ML-r2SCAN+rVV10 gives BL TlTe (remark: this method failed a lab check) a work of separation of 0.361 J/m².
ML-r²SCAN gives Ti$_{4}$ON$_{3}$ in R$\bar{3}$m, rhombohedral a resistivity at 300 K of 47 μΩ cm.
ML-r²SCAN gives Ta$_{2}$MoFe$_{6}$ in P6$_{3}$/mmc, hexagonal a shear modulus of 103 GPa.
ML-r²SCAN gives Li$_{3}$Zr$_{3}$Sc$_{9}$Au in R$\bar{3}$m, rhombohedral an estimated band gap of 0.00 eV.
ML-r2SCAN+rVV10 gives amorphous gallium-tellurium-selenium (27 at.% Ga, 61 at.% Te and 12 at.% Se) (remark: a learned potential made the glass) a density of 5.32 g/cm³.
ML-r²SCAN predicts that (Ga,Al)O$_{x}$-inserted amorphous SiO$_{2}$/HfO$_{2}$ (inserted cations: 75% Ga, 25% Al) (remark: a learned potential made the glass; this method failed a lab check; the HfO2 is largely crystalline) has a threshold shift of 0.151 V.
ML-r2SCAN with HSE06 band edges gives W on Zn's site in La2ZnS4 in Fm-3c (remark: further charges may be stable) a transition level above valence band (+1/0) of 1.68 eV.
ML-r²SCAN predicts that the (0001) surface plane of Sc$_{4}$TeS$_{2}$ in R$\bar{3}$m, rhombohedral has a work function of 4.01 eV.